Surrogate-model predictions

With ML-r2SCAN+rVV10, we obtain for Zr₅Ge₃(0001) covered by YB₄(100) a work of separation per unit area of 3.27 J/m^2.

With ML-r2SCAN+rVV10, we obtain for Pm-3m Pd3Sn(110) on Pm-3m YPt3(110) a work of separation per unit area of 4.16 J/m^2.

Calculations on Al(100) covered by Ta₂Ni(211) with ML-r2SCAN+rVV10 yield a work of separation per unit area of 4.38 J/m^2.

Calculations on Cs₂S(100) covered by HfB₁₂(100) with ML-r2SCAN+rVV10 (remark: this method failed a lab check: work of separation) yield a work of separation per unit area of 0.61 J/m^2.

With ML-r2SCAN+rVV10, we obtain for P6/mmm ThIr5(10-10) on Pm-3n Nb3Pt(110) a work of separation per unit area of 5.36 J/m^2.

With ML-r2SCAN+rVV10, we obtain for MgI₂(0001) covered by MgPSe₃(0001) a work of separation per unit area of 0.18 J/m^2.

Calculations on Cu₃Sn(100) covered by Ni₂Si(001) with ML-r2SCAN+rVV10 yield a work of separation per unit area of 2.87 J/m^2.

With ML-r2SCAN+rVV10, we obtain for BaNiO₃(101̄0) covered by ScRh₃(111) (remark: this method failed a lab check: work of separation) a work of separation per unit area of 1.66 J/m^2.

With ML-r2SCAN+rVV10, we obtain for TmAu(100) covered by ZrSi₂(021) a work of separation per unit area of 2.97 J/m^2.

Calculations on Pnma NiSi(001) on P6/mmm NbB2(10-11) with ML-r2SCAN+rVV10 yield a work of separation per unit area of 2.72 J/m^2.

Calculations on Fddd TiGe2(010) on Fm-3m Pt(111) with ML-r2SCAN+rVV10 yield a work of separation per unit area of 3.75 J/m^2.

With ML-r2SCAN+rVV10, we obtain for F-43m CuCl(110) on Cmc21 Cs2S3(010) a work of separation per unit area of 0.28 J/m^2.